Estimates, from a fitted model

# ML-estimated Young's modulus [gigapascals]; ML-estimated thermal conductivity [W/(m K)]; ML-estimated volume modulus [GPa]
Mg0.4Zn1.6N: 140 5.2 116
Ti₂NO: 350 29.6 246
Fe₂Ge₄MgSi₇Y₆: 160 3.53 98
TiGa₂: 180 27.4 108
OsC2: 490 73 379
LaAl₀.₂Ni₄.₈: 160 29.2 138
La₄Mn₁.₆Au₀.₄In₀.₉₄Ge₄: 90 1.11 70
Ba0.25La0.75: 29 9.2 18.2
YGe₂: 90 14.3 76
Nb₀.₉₁Cr₀.₀₉Si₂: 360 19.4 191
YBa₂Cu₃S₇: 73 0.84 56
Hf0.95Zr0.05: 140 22.6 109
Ti₀.₉Mn₀.₁B₁.₉₇: 530 58 244
Y₃CSn: 160 16.8 88
AsS5: 19 2.02 10.2
Nd₂Ge₂O₇: 150 2.21 133
Ba₂LaTaO₆ [Fm3̄m]: 130 1.78 131
Al1.1Ti2.76Hf0.24C1.8: 290 29.0 156
Sr2In2Ga2ReS10: 54 0.81 42.7
Li₃Fe [Fm3̄m]: 25 24.9 24.4
HfGa₀.₁B₁.₉: 500 76 245
Ni₀.₂₇Cu₀.₇₃: 160 195 154
Zn₀.₂Ni₀.₈O: 220 11.1 185
Ti₃.₀₉₆₇Zr₀.₀₃₁₃Al₀.₈₀₈P₀.₀₆₄: 140 4.42 111